Estimates from a network trained on simulations for real and hypothetical materials (not calculations):

Q: What does ML-r2SCAN+rVV10 with HSE06 band edges give for the titanium aluminide (101)–yttrium orthoaluminate (010) interface?
A: The Ec − EF at the interface is 3.3 eV.

Q: What does ML-r2SCAN+rVV10 give for cubic ZnPd2Sb [Fm-3m, #225]?
A: The modulus of rigidity is 19 GPa.

Task: estimate the ML-r2SCAN+rVV10 result for glassy Al15.3Hf12.1Y11.7O52.9N7.9 (remark: a learned potential made the glass).
Answer: density 6.1 g/cm^3

Q: What does ML-DFT-r2SCAN give for tetragonal CoNi2Sn4 [I4/mmm, #139]?
A: The formation energy from the elements is 0.0 eV per atom.